Surrogate-model predictions

With estimated HSE06, we obtain for a complex of O at a C site and a Sc_Si substitution in 4H-SiC a charge-neutral pair binding energy of 3.86 eV.